Estimates from a network trained on simulations for possibly hypothetical materials (not calculations)

We ran ML-r2SCAN+rVV10 on NbCoTe4 (2L) (remark: this method failed a lab check) and found that its interlayer separation energy is 0.365 J m-2.
When MoMnTeO6 (2L) is calculated with ML-r2SCAN+rVV10 (remark: this method failed a lab check), the interlayer separation energy is 0.541 J m-2.
We ran ML-r2SCAN+rVV10 on NbTe2 (2L) (remark: this method failed a lab check) and found that its interlayer separation energy is 0.452 J m-2.
We ran ML-r2SCAN+rVV10 on Cu2HfS4 (2L) (remark: this method failed a lab check) and found that its interlayer separation energy is 0.360 J m-2.
When bilayer CrOCl is calculated with ML-r2SCAN+rVV10 (remark: this method failed a lab check), the interlayer separation energy is 0.238 J m-2.
We ran ML-r2SCAN+rVV10 on La2TeI2 (2L) (remark: this method failed a lab check) and found that its interlayer separation energy is 0.206 J m-2.
When NbRhTe4 (2L) is calculated with ML-r2SCAN+rVV10 (remark: this method failed a lab check), the interlayer separation energy is 0.367 J m-2.
We ran ML-r2SCAN+rVV10 on InAgS3 (2L) (remark: this method failed a lab check) and found that its interlayer separation energy is 0.388 J m-2.